Estimates, from a fitted model

For each compound: ML-estimated forbidden gap [electronvolts]; ML-estimated bulk modulus [GPa]
Hf0.99Fe0.01S2 is 2.0 38.1
Rb5AlS4 (P2_1/m) is 3.4 20.5
Sc0.92Sr0.08RbSe2 is 2.3 43.4
Cu2ZnGe0.4Sn0.6S4 is 1.7 76
Ag3Bi2Br9 is 2.3 19.0
K4Se14Zr3 is 1.9 25.1
Ba0.02Eu0.98Se is 2.2 52
Cu0.42Bi1.96As0.04Se3 is 0.64 42.0
Li2Gd4Te3Se4 is 1.5 45.6
TlSn0.91Ge0.09Br3 (Pm-3m) is 2.2 18.6
CdGaAlSe4 is 2.8 42.6
TlCuGa2Se4 is 1.5 47.3
GeSeS0.96Te0.04 (P-3m1) is 2.2 17.5
Na5Ag2As3Se9 is 1.8 24.5
MoSe1.61Te0.39 is 1.4 46.8
Ga0.8Al1.2Se3 (P6_1) is 2.8 42.3